Estimated by a model fitted to DFT

Pm-3m MgAg(100) on P21/c ZrO2(11-1) | ML-r2SCAN+rVV10 (remark: this method failed a lab check: work of separation) | work of separation W_sep 1.24 J m⁻²
P6/mmm MgB2(10-10) on R-3m Sr2NBr(10-14) | ML-r2SCAN+rVV10 (remark: this method failed a lab check: work of separation) | work of separation W_sep 2.21 J m⁻²
Cu(111)/BaO-ended BaSnO3(001) | ML-r2SCAN+rVV10 (remark: this method failed a lab check: a work of adhesion's change between two substrates) | work of separation W_sep 0.73 J m⁻²
Ca(111)/BeO(11−20) | ML-r2SCAN+rVV10 (remark: this method failed a lab check: a work of adhesion's change between two substrates) | work of separation W_sep 0.58 J m⁻²
α-W(111) on a Cu2SnTe3(101) substrate | ML-r2SCAN+rVV10 | work of separation W_sep 2.93 J m⁻²
LaSe(100) on an OsAl2(001) substrate | ML-r2SCAN+rVV10 (remark: this method failed a lab check: work of separation) | work of separation W_sep 1.66 J m⁻²
P4/nmm TaMoN(001) on Fm-3m KF(100) | ML-r2SCAN+rVV10 (remark: this method failed a lab check: work of separation) | work of separation W_sep 0.52 J m⁻²
SiSe2(110) on an AgAuF4(100) substrate | ML-r2SCAN+rVV10 | work of separation W_sep 0.34 J m⁻²
Nb2AlC(0001) on an IrGe4(0001) substrate | ML-r2SCAN+rVV10 | work of separation W_sep 4.24 J m⁻²
NaYS2(10-14) on an InGaAs2(100) [zincblende (110)] substrate | ML-r2SCAN+rVV10 | work of separation W_sep 0.59 J m⁻²
Fd-3m YNi2(111) on R-3m Ba3V2O8(0001) | ML-r2SCAN+rVV10 (remark: this method failed a lab check: work of separation) | work of separation W_sep 1.39 J m⁻²
Ti5Al2C3(0001) on a SrSn(001) substrate | ML-r2SCAN+rVV10 | work of separation W_sep 1.94 J m⁻²
ZnO(11-20) on a SrWO4(001) substrate | ML-r2SCAN+rVV10 | work of separation W_sep 1.28 J m⁻²
PrHg(110) on a SrO2(001) substrate | ML-r2SCAN+rVV10 (remark: this method failed a lab check: work of separation) | work of separation W_sep 2.91 J m⁻²
NaNO3(10-14) on a CaO(100) substrate | ML-r2SCAN+rVV10 | work of separation W_sep 0.35 J m⁻²
Bi2Ru2O7(100) on a B6O(01-12) substrate | ML-r2SCAN+rVV10 (remark: this method failed a lab check: work of separation) | work of separation W_sep 3.63 J m⁻²
AlAs(111)B on a Sr2NI(0001) substrate | ML-r2SCAN+rVV10 | work of separation W_sep 0.32 J m⁻²
Cr3C2(100) on a Ca3WO6(001) substrate | ML-r2SCAN+rVV10 (remark: this method failed a lab check: work of separation) | work of separation W_sep 2.06 J m⁻²
Hf5Si3(10-10) on a La2Hf2O7(110) substrate | ML-r2SCAN+rVV10 (remark: this method failed a lab check: work of separation) | work of separation W_sep 1.34 J m⁻²
MoP(10-10) on an Ir(110) substrate | ML-r2SCAN+rVV10 | work of separation W_sep 4.39 J m⁻²
NbRh3(111) on a TaN(11-20) [P-62m] substrate | ML-r2SCAN+rVV10 | work of separation W_sep 3.18 J m⁻²
RuAl(110) on a Ru(10-10) substrate | ML-r2SCAN+rVV10 | work of separation W_sep 4.84 J m⁻²
Tm(0001) on a Ti2GaC(0001) substrate | ML-r2SCAN+rVV10 | work of separation W_sep 3.43 J m⁻²
BiFeO3(11-20) on a PbSe(110) substrate | ML-r2SCAN+rVV10 | work of separation W_sep 1.03 J m⁻²